At the ML-r2SCAN+rVV10 level, amorphous 40.3Al2O3-38.7SiO2-16.1Y2O3-4.8B2O3 (mol%) (remark: a learned potential made the glass) shows a density of 3.35 g/cm³. At the ML-r2SCAN+rVV10 level, amorphous 64.8SiO2-13.6Al2O3-21.6ZrO2 (mol%) (remark: a learned potential made the glass) shows a density of 2.94 g/cm³. According to ML-r2SCAN+rVV10, amorphous Si70B30 oxynitride with 20% N (remark: a learned potential made the glass) has a density of 2.23 g/cm³. At the ML-r2SCAN+rVV10 level, amorphous 66.7SnO2-29.2WO3-4.2In2O3 (mol%) (remark: a learned potential made the glass) shows a density of 6.53 g/cm³. According to ML-r2SCAN+rVV10, amorphous 67.8TeO2-13Al2O3-19.2ZrO2 (mol%) (remark: a learned potential made the glass) has a density of 4.99 g/cm³. At the ML-r2SCAN+rVV10 level, amorphous Ta51Ti28Hf21 oxide (remark: a learned potential made the glass) shows a density of 7.11 g/cm³. According to ML-r2SCAN+rVV10, amorphous Hf0.6Sc0.18Si0.12Al0.1O0.744N0.744 (remark: a learned potential made the glass) has a density of 7.70 g/cm³. At the ML-r2SCAN+rVV10 level, amorphous 44.2HfO2-37.9TiO2-12.6WO3-5.3Ta2O5 (mol%) (remark: a learned potential made the glass) shows a density of 6.95 g/cm³.